* Sb(0001) on ZnO(10−10) (wurtzite structure): ML-r²SCAN+rVV10 (remark: this method failed a lab check) work of separation (WoS) 0.58 J/m2
* Pb(001)/Ti-terminated Ti₃AlC₂(0001) (312 MAX structure): ML-r²SCAN+rVV10 (remark: this method failed a lab check) work of separation (WoS) 2.61 J/m2
* Ir(111) on Mo2N(001) (anti-anatase structure): ML-r²SCAN+rVV10 (remark: this method failed a lab check) work of separation (WoS) 4.25 J/m2
* Na(110)/Hf-terminated SrHfO₃(010) (orthorhombic perovskite structure): ML-r²SCAN+rVV10 (remark: this method failed a lab check) work of separation (WoS) 0.81 J/m2
* Tl(0001)/BN(0001) (layered boron nitride structure): ML-r²SCAN+rVV10 (remark: this method failed a lab check) work of separation (WoS) 0.34 J/m2
* TiAl(101) on TaC(001) (rock salt structure): ML-r²SCAN+rVV10 (remark: this method failed a lab check) work of separation (WoS) 2.80 J/m2
* Cu(001) on Pd-ended PdCoO2(0001) (delafossite structure): ML-r²SCAN+rVV10 (remark: this method failed a lab check) work of separation (WoS) 4.20 J/m2
* CoAl(110)/Si₃N₄(0001) (α-silicon nitride structure): ML-r²SCAN+rVV10 (remark: this method failed a lab check) work of separation (WoS) 2.18 J/m2
* Ti(0001)/SrO-terminated SrTiO₃(001) (cubic perovskite structure): ML-r²SCAN+rVV10 (remark: this method failed a lab check) work of separation (WoS) 1.77 J/m2
* Na(110)/HfSi₂(101) (C49 structure): ML-r²SCAN+rVV10 (remark: this method failed a lab check) work of separation (WoS) 1.27 J/m2
* Os(0001) on Al-ended LiAlO2(101) (γ-LiAlO2 structure): ML-r²SCAN+rVV10 (remark: this method failed a lab check) work of separation (WoS) 1.76 J/m2
* AgMg(110) on GeO2(0001) (quartz structure): ML-r²SCAN+rVV10 (remark: this method failed a lab check) work of separation (WoS) 0.72 J/m2
* Tl(0001)/CaZrO₃(001) (orthorhombic perovskite structure): ML-r²SCAN+rVV10 (remark: this method failed a lab check) work of separation (WoS) 0.55 J/m2
* Ir(111) on Ta-ended Ta2B(001) (CuAl2 structure): ML-r²SCAN+rVV10 (remark: this method failed a lab check) work of separation (WoS) 6.30 J/m2
* Ir(111) on Sr2TiO4(001) (K2NiF4 structure): ML-r²SCAN+rVV10 (remark: this method failed a lab check) work of separation (WoS) 1.04 J/m2
* K(110)/YSi(111) (CrB structure): ML-r²SCAN+rVV10 (remark: this method failed a lab check) work of separation (WoS) 0.67 J/m2
* Al3Sc(111) on Sr-ended SrZrO3(101) (orthorhombic perovskite structure): ML-r²SCAN+rVV10 (remark: this method failed a lab check) work of separation (WoS) 1.12 J/m2
* Al(001)/NaTaO₃(010) (orthorhombic perovskite structure): ML-r²SCAN+rVV10 (remark: this method failed a lab check) work of separation (WoS) 0.66 J/m2
* Ag(001)/SiC(110) (zinc blende structure): ML-r²SCAN+rVV10 (remark: this method failed a lab check) work of separation (WoS) 1.84 J/m2
* In(101)/KCl(001) (rock salt structure): ML-r²SCAN+rVV10 (remark: this method failed a lab check) work of separation (WoS) 0.25 J/m2
* Cu₃Au(111)/Hf-terminated SrHfO₃(010) (orthorhombic perovskite structure): ML-r²SCAN+rVV10 (remark: this method failed a lab check) work of separation (WoS) 1.14 J/m2
* Ni(001) on V-ended VB2(0001) (aluminium diboride structure): ML-r²SCAN+rVV10 (remark: this method failed a lab check) work of separation (WoS) 5.66 J/m2
* CuAu(101)/LaScO₃(001) (orthorhombic perovskite structure): ML-r²SCAN+rVV10 (remark: this method failed a lab check) work of separation (WoS) 1.11 J/m2
* CuZn(110) on MoO3(100) (molybdite structure): ML-r²SCAN+rVV10 (remark: this method failed a lab check) work of separation (WoS) 0.82 J/m2
* Mo(110)/O-terminated PdCoO₂(0001) (delafossite structure): ML-r²SCAN+rVV10 (remark: this method failed a lab check) work of separation (WoS) 4.39 J/m2
* W(110) on ZrO2(001) (baddeleyite structure): ML-r²SCAN+rVV10 (remark: this method failed a lab check) work of separation (WoS) 2.19 J/m2
* Au(001)/Ti₂N(101) (anti-rutile structure): ML-r²SCAN+rVV10 (remark: this method failed a lab check) work of separation (WoS) 3.22 J/m2
* Ir(001)/TiC(001) (rock salt structure): ML-r²SCAN+rVV10 (remark: this method failed a lab check) work of separation (WoS) 4.06 J/m2
* Al₃Sc(111)/C(110) (diamond structure): ML-r²SCAN+rVV10 (remark: this method failed a lab check) work of separation (WoS) 4.09 J/m2
* Cr(110) on V-ended V3Si(001) (A15 structure): ML-r²SCAN+rVV10 (remark: this method failed a lab check) work of separation (WoS) 4.19 J/m2
* Ti(0001)/W₂C(101) (ζ-Fe2N structure): ML-r²SCAN+rVV10 (remark: this method failed a lab check) work of separation (WoS) 5.44 J/m2
* Os(0001)/TaB(101) (CrB structure): ML-r²SCAN+rVV10 (remark: this method failed a lab check) work of separation (WoS) 5.06 J/m2